ML estimates for known or invented materials (not calculations)

With ML-r²SCAN+rVV10, we obtain for cubic Y₂O₃(110) grown on rhombohedral KNdTe₂(0001) (remark: this method failed a lab check) a work of separation of 0.55 J/m².

Calculations on KTaO₃/SrZrₓGe₁₋ₓO₃ (x = 0.75), coherently strained to (001)-oriented CsTaO₃ with an ML model of a dielectric-dependent hybrid+SOC (remark: this method failed a lab check) yield an electron barrier from the first layer into the second of 2.21 eV.

With ML-DFT (r2SCAN), we obtain for Al₂Ca₃N₄ (Pnna) a mean linear thermal expansion at 300 K of 8.9 ppm/K.

With ML-hybrid DFT (HSE06), we obtain for FeTc₄SbRh₂ (Im3̄m) an estimated band gap of 0.00 eV.

With ML-DFT (r2SCAN), we obtain for Al₆CoBa (P4/mmm) a plasma frequency of 4.32 eV.

With ML-hybrid DFT (HSE06), we obtain for HgMo2Se3S5 (Cc) an estimated band gap of 1.84 eV.

Calculations on Ni₂SrSP (I4/mmm) with ML-DFT (r2SCAN) yield a bulk modulus of 91 GPa.

Calculations on cubic CrLaO₃ with ML-r²SCAN+U+rVV10 yield a mean linear thermal expansion at 300 K of 8.7 ppm/K.

With ML-DFT (r2SCAN), we obtain for Rh₅GeSb₄ (P4/mmm) an estimated band gap of 0.00 eV.

Calculations on CsTa4Zn4 (I4/m) with ML-DFT (r2SCAN) yield an estimated band gap of 0.00 eV.

Calculations on P-3m1 TiSe2(0001) on P21/m Nb2Se3(10-1), fit 2 with ML-r²SCAN+rVV10 (remark: this method failed a lab check) yield a work of separation of 0.32 J/m².

With ML-DFT (r2SCAN), we obtain for the (010) facet of Rb₃AsSe₄ (P1̄) (from the bulk band edges) an ionization energy of 4.10 eV.